According to ML-r²SCAN, cubic Sn₃As in Fm3̄m has a cohesive energy with spin-orbit coupling of 2.91 eV/atom.
According to ML-r²SCAN+rVV10, rhombohedral Sb₂SSe₂ in R3̄m has a cohesive energy with spin-orbit coupling of 2.99 eV/atom.
At the ML-r²SCAN level, hexagonal Lu₂Fe₃O₇ in P6₃/mmc shows a cohesive energy with spin-orbit coupling of 5.92 eV/atom.
At the ML-r²SCAN level, orthorhombic LaTiIn₃ in Cmmm shows a cohesive energy with spin-orbit coupling of 3.53 eV/atom.
At the ML-r²SCAN+rVV10 level, monoclinic Rb₂Ag₂ThTe₄ in C2/m shows a cohesive energy with spin-orbit coupling of 3.57 eV/atom.
According to ML-r²SCAN, orthorhombic BeB₂O₄ in Pna2₁ has a cohesive energy with spin-orbit coupling of 6.56 eV/atom.
At the ML-r²SCAN level, monoclinic SrLa₂RuO₆ in C2 shows a cohesive energy with spin-orbit coupling of 6.08 eV/atom.
At the ML-r²SCAN level, tetragonal MgPdCu₄Sb in P4/mmm shows a cohesive energy with spin-orbit coupling of 3.49 eV/atom.